Machine-learning estimates, not calculations

{"compound": "Ru(0001) (P6₃/mmc) deposited on ScB₂(112̄0) (P6/mmm)", "method": "estimated r2SCAN+rVV10", "ideal work of separation (W_sep) [J/m^2]": 4.6}
{"compound": "Ta₅B₆(010) (Cmmm) deposited on Cs(110) (Im3̄m)", "method": "estimated r2SCAN+rVV10", "ideal work of separation (W_sep) [J/m^2]": 1.01}
{"compound": "P4/mmm FeNi(101) on Fm-3m Al(111)", "method": "estimated r2SCAN+rVV10", "ideal work of separation (W_sep) [J/m^2]": 3.58}
{"compound": "Ca₂SnO₄(101) (Pbam) deposited on HgCdTe₂(100) (P4̄m2) [zincblende (110)]", "method": "estimated r2SCAN+rVV10", "ideal work of separation (W_sep) [J/m^2]": 0.63}